# Values estimated by a neural network for known or invented materials

PbVO3 in I4/m, No. 87 by ML-r²SCAN+U => formation energy from the elements -2.06 eV atom⁻¹
ScIn2Au8 in C2/m, No. 12 by ML-DFT (r2SCAN) => formation energy from the elements -0.31 eV atom⁻¹
CeAg3Br8 in R-3m, No. 166 by ML-r²SCAN+rVV10 => formation energy from the elements -0.93 eV atom⁻¹
ScSb24As7S48 in Cm, No. 8 by ML-r²SCANh => formation energy from the elements -0.31 eV atom⁻¹
Y6MnS8 in Fm-3m, No. 225 by ML-DFT (r2SCAN) => formation energy from the elements -2.20 eV atom⁻¹
KEuI3 in Cmcm, No. 63 by ML-r²SCAN+rVV10 => formation energy from the elements -1.83 eV atom⁻¹
Ag3Rh8B6 in Fmmm by ML-DFT (r2SCAN) => formation energy from the elements -0.29 eV atom⁻¹
PtSnAsO6 in P-31c, No. 163 by ML-r²SCAN+U => formation energy from the elements -1.22 eV atom⁻¹
Sn7HgTi12O32 in Cm by ML-HSE06+D3 => formation energy from the elements -2.56 eV atom⁻¹
Hg2MnF8 in C2/m, No. 12 by ML-r²SCAN+U => formation energy from the elements -2.02 eV atom⁻¹
Ta2V3Ni in R-3m by ML-DFT (r2SCAN) => formation energy from the elements -0.16 eV atom⁻¹
Na6CaS4 in P42/nmc, No. 137 by ML-DFT (r2SCAN) => formation energy from the elements -1.44 eV atom⁻¹
ZrOTe in P213, No. 198 by ML-r²SCAN+U => formation energy from the elements -2.28 eV atom⁻¹
SrLa3Hf4Al4Pt8 in C2, No. 5 by ML-DFT (r2SCAN) => formation energy from the elements -1.10 eV atom⁻¹
Cu7(PO4)6 in C2/m, No. 12 by ML-r²SCAN+U => formation energy from the elements -1.65 eV atom⁻¹
NiSi2Bi in P21/c, No. 14 by ML-r²SCAN+rVV10 => formation energy from the elements -0.09 eV atom⁻¹